# Estimates from a network trained on simulations (not simulated directly)

When C15H15ClF3NO3S (P-1) is calculated with ML-G0W0 with spin-orbit coupling, the predicted band gap is 6.1 eV.
We ran an ML model of a dielectric-dependent hybrid with spin–orbit coupling on the PbZrxTi1−xO3 (x = 0.75)/CaHfxSn1−xO3 (x = 0.75) heterojunction on PbZr0.75Ti0.25O3(001) (remark: this method failed a lab check) and found that its hole barrier from the first layer into the second is 1.3 eV.
We ran ML-HSE on Cs2TaI5Cl (C2/c) and found that its predicted band gap is 1.4 eV.
When N4Sr4Ti (P-1) is calculated with ML-r²SCAN, the hole mass is 2.1 m_e.
When a Mo5P7Ti3(10-1) slab (C2/m) is calculated with ML-r²SCAN, the work function is 4.5 eV.
When paired La-on-Ru and Ru-on-La antisites in La4Ru (Pnma) (charge: 0) is calculated with ML-r²SCAN, the energy to exchange two nearby atoms is 2.7 eV.
When trichlorobiphenyl (P-1) is calculated with ML-r2SCAN+rVV10, the mean electron mass is 4 electron masses.
When O-terminated diamond(110) with a ZrCr2 overlayer is calculated with ML-r2SCAN with HSE06 band edges (remark: this method failed a lab check), the electron barrier is 3.2 eV.
We ran ML-r²SCAN on Be2Co5Ga7HfMo (P1) and found that its energy of formation is -0.2 eV per atom.
We ran ML-r²SCAN on AuAl2 on ZnTe(110) and found that its interface energy is 0.9 J/m².
When the tetragonal ZrS(001)/RuGeO4(100) [I41/amd] interface is calculated with ML-r2SCAN+rVV10 (remark: this method failed a lab check), the work of separation is 2.1 J/m².
When glassy Al40Hf13P47 (at.%) is calculated with ML-r²SCAN (remark: a learned potential made the glass), the density is 4.8 g/cm³.
We ran ML-r2SCAN+rVV10 with HSE06 band edges on the tetragonal zirconia-type HfO2(101)/Re(0001) interface and found that its electron barrier is 2.4 eV.
We ran ML-r²SCAN on a Cu2IrSc2(112) slab (Immm) and found that its work function is 3.9 eV.
When glassy Si0.39Al0.35Y0.26O1.21N0.32 is calculated with ML-r²SCAN (remark: a learned potential made the glass), the formation energy is -2.8 eV/atom.
We ran ML-r²SCAN on largely disordered ZrPd on amorphous ZrO2 (remark: a learned potential made the glass; this method failed a lab check) and found that its effective work function is 3.6 eV.
When CuPd(110) on Ta2C(0001) (anti-CdI2 structure) is calculated with ML-r2SCAN+rVV10 (remark: this method failed a lab check), the work of separation is 4.9 J/m².
We ran ML-r²SCAN on AlAs(001) with an IrSi overlayer and found that its interface energy is 1.4 J/m².
We ran ML-r2SCAN+rVV10 on C5H6I2N2 (Cmce) and found that its hole mass is 2.3 m_e.
We ran ML-r²SCAN on C22H20N4O6 (P-1) and found that its bulk modulus is 13 GPa.
When the cubic HfN(100)/trigonal Ge2Sb2Te5(0001) interface is calculated with ML-r2SCAN+rVV10 with HSE06 band edges (remark: this method failed a lab check), the electron barrier is -0.2 eV.
When CaUBe3Si2Ag2S12 (R3m) is calculated with ML-r2SCAN+rVV10, the hole mass is 2.1 m_e.
We ran ML-r²SCAN on SrNi2Sn2 (C2/m) and found that its predicted band gap is 0.0 eV.
We ran ML-r2SCANh on K2S22SrTi10 (Cm) (remark: without LO-TO splitting) and found that its top optical phonon is 433 cm⁻¹.